Machine-learning estimates, not calculations

## I41/amd YSi2(001) on I4/mmm Gd2BiO2(001)
ML-estimated r2SCAN+rVV10 results
work of separation: 2.34 J/m²